Predictions of a model fitted to DFT (not simulated directly):

At the ML-r2SCAN+rVV10 level, CaBi2O(AlO3)2 (Pnma) shows a band-gap shift per unit pressure of -35 meV/GPa.

According to ML-r2SCAN+U, Ba5Y4Sc4Mn4O21 (P3m1, #156) has a band-gap shift per unit pressure of -28 meV/GPa.

At the ML-r²SCAN level, RaZr(AsO4)2 (C2/m) shows a band-gap shift per unit pressure of 22 meV/GPa.

According to ML-r2SCAN+U, Ba2InCrO6 (P21/c, #14) has a band-gap shift per unit pressure of -4 meV/GPa.